Estimates for ideal, clean interfaces

According to estimated r²SCAN+rVV10, Cs2GeF6 (111) [Fm-3m] covered by GdSb (100) [Fm-3m] (remark: this method failed a lab check: work of separation) has an ideal work of separation of 0.56 J/m². According to estimated r²SCAN+rVV10, CdTe (110) [F-43m] covered by Ti2GaC (10-10) [P6_3/mmc] (remark: this method failed a lab check: work of separation) has an ideal work of separation of 0.82 J/m². At the estimated r²SCAN+rVV10 level, Pt (001) on Ga2O3 (100) (β-gallia type) (remark: this method failed a lab check: a work of adhesion's change between two substrates) shows an ideal work of separation of 0.93 J/m². At the estimated r²SCAN+rVV10 level, Fe2B (101) [I4/mcm] covered by Ta2Se (001) [P4/nmm] shows an ideal work of separation of 1 J/m². At the estimated r²SCAN+rVV10 level, ZrPtGe (001) [Pnma] covered by Mo (110) [Im-3m] shows an ideal work of separation of 4.12 J/m². According to estimated r²SCAN+rVV10, Cu3Sn (021) [Pmmn] covered by TiRu (111) [Pm-3m] has an ideal work of separation of 3.72 J/m². At the estimated r²SCAN+rVV10 level, CuSe2 (010) [Pnnm] covered by MgB2 (10-11) [P6/mmm] shows an ideal work of separation of 1.8 J/m². According to estimated r²SCAN+rVV10, P63/mmc Ti2GaC(0001) on Imma BaAg2(011) has an ideal work of separation of 2.13 J/m². At the estimated r²SCAN+rVV10 level, Pt (110) [Fm-3m] covered by TiH2 (101) [I4/mmm] shows an ideal work of separation of 4.14 J/m². According to estimated r²SCAN+rVV10, NbP (101) [I4_1md] covered by YH2 (111) [Fm-3m] has an ideal work of separation of 2.54 J/m². At the estimated r²SCAN+rVV10 level, Co (10-11) [P6_3/mmc] covered by Nb5Te4 (110) [I4/m] shows an ideal work of separation of 1.94 J/m². According to estimated r²SCAN+rVV10, Pnnm CrB4(101) on P6/mmm LaZn5(10-10) has an ideal work of separation of 2.73 J/m².